Provenance: each value below was estimated by a machine-learned model emulating the named method, and none was calculated or measured. Some random noise has been added.

According to ML-estimated r2SCAN, the interfacial work of separation (both surfaces relaxed, impurity retained by the one that binds it more strongly) for the CuAu(101)/tantalum disilicide (11-21) junction incorporating fluorine at 10.4 atoms per nm² (remark: not checked against measurements) equals 0.2 J m-2.
According to ML-estimated r2SCAN, the interfacial work of separation for the interface between rhodium(111) and beryllium aluminate (100) containing hydrogen impurities at 4.1e14 cm⁻² (remark: not checked against measurements) equals 1.1 J m-2.
The entry for molybdenum monocarbide (10-11) coated with potassium(110), with 14.1 atoms of sulfur per square nanometre at the boundary (remark: not checked against measurements) records the ML-estimated r2SCAN work of separation as 2.01 J m-2.
The entry for ruthenium(0001) on lanthanum aluminate (10-14) with silicon at 2/3 monolayer coverage where the two meet (remark: this method failed a lab check: a work of adhesion's change between two substrates) records the ML-estimated r2SCAN+rVV10 work of separation as about 2.2 J m-2.
Applied to an interface holding 4.8 atoms of carbon per square nanometre between niobium(110) and Si-terminated lanthanum oxyorthosilicate (010) (remark: not checked against measurements), ML-estimated r2SCAN gives the relaxed film-substrate work of separation as 0.5 J m-2.
If you need the separation energy per unit area (after relaxation, impurity kept on the side that minimizes the energy) for the copper(111)/Sr-terminated strontium zirconate (101) interface after the addition of 4.5e14 oxygen atoms per square centimetre (remark: not checked against measurements), ML-estimated r2SCAN gives 1.1 J m-2.
What does ML-estimated r2SCAN+rVV10 give for the work of separation (relaxed separated slabs minus the joined interface, per unit area, with the impurity on its preferred side) of the iridium(001)/ruthenium diboride (110) stack with chlorine at an areal density of 10.2 nm^-2 between the layers (remark: this method has passed no lab check, and failed one on pairs that react)? 1.01 J m-2.
For a system consisting of the indium(101)/vanadium nitride (001) junction incorporating 9.0 atoms of nitrogen per square nanometre (remark: this method has passed no lab check, and failed one on pairs that react), the ML-estimated r2SCAN+rVV10 relaxed separation work is 1.3 J m-2.
If ML-estimated r2SCAN is used for the tantalum(110)/beryllium oxide (11-20) boundary decorated with 1.2e15 atoms/cm² of phosphorus (remark: not checked against measurements), the resulting relaxed work of separation (cost per unit area of detaching the film, with the impurity on the more favourable face) is 0.08 J m-2.
In the case of the tungsten(110)/Hf-terminated strontium hafnate (101) interface after the addition of carbon at 1/4 monolayer coverage (remark: not checked against measurements), the relaxed film-substrate work of separation from ML-estimated r2SCAN is 0.9 J m-2.
Entry for gold(111) deposited over 8.3e14 atoms/cm² of boron on Pt-terminated PtCoO₂(0001) (remark: this method has passed no lab check, and failed one on pairs that react): ML-estimated r2SCAN+rVV10 work of separation after relaxation = 2.40 J m-2.
Next is cobalt aluminide (110) deposited over boron impurities at 1.4e15 cm⁻² on B-terminated scandium diboride (0001) (remark: not checked against measurements), where ML-estimated r2SCAN puts the relaxed work of adhesion at about 3.0 J m-2.
ML-estimated r2SCAN | β-gallia-type alumina(100) covered first with hydrogen at a dose of 1.3e15 cm^-2 and then with tin(100) (remark: not checked against measurements) | separation energy per unit area (after relaxation, impurity kept on the side that minimizes the energy) | 0.02 J m-2
The short answer is that the ML-estimated r2SCAN+rVV10 relaxed work of separation (impurity left on the energetically preferred surface) for titanium aluminide (101)/TaN-terminated ditantalum nitride (11-21) with 5.9 oxygen atoms per square nanometre between film and substrate (remark: this method has passed no lab check, and failed one on pairs that react) is 2.53 J m-2.
When Ti-terminated pentatitanium trisilicide (0001) covered first with fluorine at 1/3 monolayer coverage and then with tin(100) (remark: this method has passed no lab check, and failed one on pairs that react) is treated with ML-estimated r2SCAN+rVV10, the impurity-modified work of separation is about 1.7 J m-2.
According to ML-estimated r2SCAN+rVV10, the work of separation (relaxed, with the impurity staying on whichever surface gives the lower energy) for palladium(111) in contact with molybdenum dioxide (-101) across an interface containing aluminum at a coverage of 3/4 ML (remark: this method has passed no lab check, and failed one on pairs that react) equals about 2.5 J m-2.
